Learned estimates of DFT results for materials that may not exist

We ran ML-r2SCAN+rVV10 on Pb₄SiO₄Br₄ in C2/m and found that its shear modulus is 13.6 GPa.

We ran ML-r2SCAN+rVV10 on antimonyl bromide in R-3m and found that its predicted E_gap is 2.10 eV.

When crystalline Mo3HfC4 on amorphous ZrO2 with 4.5 O/nm² between them is calculated with ML-r²SCAN (remark: a learned potential made the glass; this method failed a lab check), the effective work function is 4.01 eV.

We ran ML-HSE06 on Ba₂GeTe₂Se₂ (011) in P2₁/m (from the bulk band edges) and found that its ionization potential is 4.65 eV.

When NiIr₂O₆ (001) in P4₂/mnm is calculated with ML-r²SCAN, the workfunction is 5.31 eV.

When MgZn₃O₄ (010) in Cm is calculated with ML-r²SCAN, the ionization potential is 5.89 eV.

When the (131) surface of CaZr8 in Cmcm is calculated with ML-r²SCAN, the workfunction is 3.29 eV.

We ran ML-r²SCAN on HfTiAl₂ in P2/m and found that its plasma energy ħω_p is 3.41 eV.